Estimates from a network trained on simulations for real and hypothetical materials (not simulated directly):

[ML-r2SCAN] LuO(NO3) (Aem2), Lu and N on each other's sites, charge: 0: energy required to interchange two atoms on nearby lattice sites = 5.85 eV
[ML-r2SCAN] NaMgBi (Pbca), at 300 K: phonon thermal conductivity of the isotopically pure crystal = 1.27 W/(m K)
[ML-r²SCAN+U] SrLaMnSbSn₆ (Pc), neutral Sn vacancy defect, Sn-rich: E_f = 0.56 eV
[ML-r²SCAN+rVV10] In₆IBr₅ (C2/m): hole eff. mass = 0.312 m₀
[ML-HSE06 with spin–orbit coupling] interface of In₀.₅₆₂₅Al₀.₁₈₇₅Ga₀.₂₅As₀.₇₅Sb₀.₂₅ with In₀.₅Al₀.₁₈₇₅Ga₀.₃₁₂₅P (substrate: GaSb(001)) (remark: this method failed a lab check): hole barrier from In₀.₅₆₂₅Al₀.₁₈₇₅Ga₀.₂₅As₀.₇₅Sb₀.₂₅ into In₀.₅Al₀.₁₈₇₅Ga₀.₃₁₂₅P = 0.31 eV
[ML-r2SCAN] La₃AsS₃ (P2₁3): ΔHf = -2.28 eV/atom
[ML-HSE06 with spin–orbit coupling] interface of GaAs₀.₃₁₂₅Sb₀.₆₈₇₅ with In₀.₆₈₇₅Al₀.₃₁₂₅As₀.₃₇₅P₀.₆₂₅ (substrate: GaSb(110)) (remark: this method failed a lab check): electron barrier from GaAs₀.₃₁₂₅Sb₀.₆₈₇₅ into In₀.₆₈₇₅Al₀.₃₁₂₅As₀.₃₇₅P₀.₆₂₅ = -0.05 eV
[ML-r2SCAN] Ba₂RhGa₃Al₄ (P4̄m2), neutral Ga vacancy defect, Ga-rich: E_f = 1.25 eV
[ML-r²SCAN+rVV10] Pb(001)/V-terminated SrVO₃(001) interface (remark: this method failed a lab check): W_sep = 0.60 J/m^2
[ML-r²SCAN+rVV10] Cd(0001) on CaMoO4(112) (scheelite structure) (remark: this method failed a lab check): W_sep = 0.41 J/m^2
[ML-r2SCAN] Ho₄ZrN₄ (C2/m): shear modulus = 108 GPa
[ML-HSE06 with spin–orbit coupling] In0.0625Al0.9375P/AlAs0.5P0.5 on Al0.375Ga0.625P(001) (remark: this method failed a lab check): hole barrier from In₀.₀₆₂₅Al₀.₉₃₇₅P into AlAs₀.₅P₀.₅ = -0.33 eV
[ML-r2SCAN] amorphous Hf–Si–Al–O–N (21.5 at.% Hf, 9.6 at.% Si, 8.8 at.% Al, 30.1 at.% O and 30.1 at.% N) (remark: a learned potential made the glass): low-frequency dielectric constant = 16.6
[ML-r²SCAN+rVV10] amorphous Sb47Ti14Se23Te16 (remark: a learned potential made the glass): dens. = 5.55 g cm⁻³
[ML-r²SCAN+U+rVV10, with HSE06's ε∞] Cu₃Co₉O₁₆ (Cm): static relative permittivity = 10.5
[ML-r2SCAN] FeCoPt₂ (Pmm2), neutral Co vacancy defect, Co-rich: E_f = 1.25 eV
[ML-r²SCAN+rVV10] SrY₂O₄(101) on a Si(110) substrate, lattice match 3 (remark: this method failed a lab check): W_sep = 1.56 J/m^2
[ML-r²SCAN+U and HSE06] Li₃In₂FeF₁₂ (Aea2): static relative permittivity = 7.7
[ML-r2SCAN] amorphous B–Si–Zn–O (32.5 at.% B, 4.4 at.% Si, 2.8 at.% Zn and 60.3 at.% O) (remark: a learned potential made the glass): low-frequency dielectric constant = 3.96
[ML-r²SCAN on a learned potential's paths] FeMoO₄Cl (P4/nmm), O vacancy (v_{O}) diffusion, ion charge: -2, path: the easiest: diffusion barrier = 0.74 eV
[ML-r2SCAN] Ni9O14 (P-3m1), at 300 K: phonon thermal conductivity of the isotopically pure crystal = 25.5 W/(m K)
[ML-r2SCAN] Ti₂Sn₄Bi₂O₁₅ (Pmmm): ΔHf = -2.10 eV/atom
[ML-r2SCAN] In₁₃Ge₂ (Pnma): shear modulus = 7.7 GPa
[ML-r²SCAN+rVV10] two-layer NbO₃ (remark: this method failed a lab check): work of separation W_sep = 0.413 J/m^2